# Values estimated by a neural network for known or invented materials

ML-r2SCAN run on Ca8Ga2Ag6Pd7 in R-3m finished: least unscreened plasma energy over polarisations = 3.11 eV
ML-r2SCAN run on Al10Ba2In3Mg3Y2 in Pmmm finished: least unscreened plasma energy over polarisations = 2.69 eV
ML-r2SCAN run on Pd9Ru2W in Pbam finished: least unscreened plasma energy over polarisations = 2.58 eV
ML-r2SCAN run on Ag3CuY4 in P4/mmm finished: least unscreened plasma energy over polarisations = 4.47 eV
ML-r2SCAN run on Ge3Pd2Pt2ScTe6 in Pm finished: least unscreened plasma energy over polarisations = 2.20 eV
ML-r2SCAN run on EuIn2Rh in Cmcm finished: least unscreened plasma energy over polarisations = 3.25 eV
ML-r2SCAN+rVV10 run on La6IrS5 in C2/m finished: least unscreened plasma energy over polarisations = 1.79 eV
ML-r2SCAN run on COV3 in Cmcm finished: least unscreened plasma energy over polarisations = 2.84 eV